Approximate values from a learned model for known or invented materials (not first-principles results).

ML-DFT-HSE06 run on C6H18I2N2(001) (space group P2_1/c), from the bulk band edges finished: E_vac − E_VBM = 6.30 eV
ML-DFT-HSE06 run on BeAs2(11-1) (space group C2/c), from the bulk band edges finished: E_vac − E_VBM = 5.03 eV
ML-DFT-HSE06 run on Sr3GeS4(100) (space group I4/mmm), from the bulk band edges finished: E_vac − E_VBM = 4.24 eV
ML-DFT-HSE06 run on copper(I) vanadate(010) (space group Pmn2_1), from the bulk band edges finished: E_vac − E_VBM = 5.86 eV
ML-r2SCAN+U run on Ni3MnO2(BO3)2 (space group C2/m), (112) surface, from the bulk band edges finished: E_vac − E_VBM = 6.66 eV
ML-r2SCAN+rVV10 run on Tl4GeS4(010) (space group Cc), from the bulk band edges finished: E_vac − E_VBM = 5.11 eV
ML-DFT-HSE06 run on KY2CuS4(021) (space group Cmcm), from the bulk band edges finished: E_vac − E_VBM = 5.20 eV
ML-r2SCAN+rVV10 run on Pb4SeCl6(31-2) (space group Cm), from the bulk band edges finished: E_vac − E_VBM = 6.28 eV
ML-r2SCAN+rVV10 run on C6H8Cl2Sc4Pb2(010) (space group P2_1/c), from the bulk band edges finished: E_vac − E_VBM = 4.24 eV
ML-DFT-HSE06 run on CsRbLi2H4O4 (space group P-3m1), (0001) surface, from the bulk band edges finished: E_vac − E_VBM = 4.93 eV
ML-DFT-r2SCAN run on K3Sr2F7 (space group I4/mmm), (110) surface, from the bulk band edges finished: E_vac − E_VBM = 7.30 eV
ML-DFT-HSE06 run on BaSb3AuSe6(041) (space group C2), from the bulk band edges finished: E_vac − E_VBM = 5.29 eV
ML-r2SCAN+U run on FeLaO(PO4) (space group P2_1/c), (30-2) face, from the bulk band edges finished: E_vac − E_VBM = 5.22 eV
ML-DFT-r2SCAN run on BaY2In2SiTe8(101) (space group P2_1/c), from the bulk band edges finished: E_vac − E_VBM = 5.01 eV
ML-r2SCAN+U run on Ga2PuMoO6(001) (space group C2/c), from the bulk band edges finished: E_vac − E_VBM = 4.96 eV
ML-r2SCAN+rVV10 run on Li6AcSb3(10-17) (space group R-3m), from the bulk band edges finished: E_vac − E_VBM = 3.54 eV
ML-DFT-r2SCAN run on Sr4TiSn3O12(210) (space group I4/mcm), from the bulk band edges finished: E_vac − E_VBM = 5.88 eV
ML-r2SCAN+rVV10 run on MgGa2SiAs4 (space group P-42m), (110) surface, from the bulk band edges finished: E_vac − E_VBM = 5.09 eV
ML-DFT-r2SCAN run on Sr2LaCu2TaO8(103) (space group P4/mmm), from the bulk band edges finished: E_vac − E_VBM = 5.19 eV
ML-DFT-HSE06 run on RbSb2(PH4)(SeH4)2 (space group P-1), (010) surface, from the bulk band edges finished: E_vac − E_VBM = 5.30 eV
ML-r2SCAN+rVV10 run on Sr4CaTe5 (space group I4/mmm), (110) surface, from the bulk band edges finished: E_vac − E_VBM = 4.69 eV
ML-DFT-r2SCAN run on Be3WN4(11-20) (space group P6_3mc), from the bulk band edges finished: E_vac − E_VBM = 6.21 eV
ML-DFT-r2SCAN run on BaZn2P2 (space group I4/mmm), (103) surface, from the bulk band edges finished: E_vac − E_VBM = 3.73 eV
ML-DFT-HSE06 run on Ac2Mg3B2Pb2O13(201) (space group P2_1/c), from the bulk band edges finished: E_vac − E_VBM = 7.10 eV